Estimated by a model fitted to DFT

{"formula": "wurtzite AlN", "case": "Mn_Al-Sc_Al pair", "xc": "surrogate HSE06", "remark": "shallow levels aren't counted", "transition level for 0/-1 relative to the VBM [eV]": 2.34}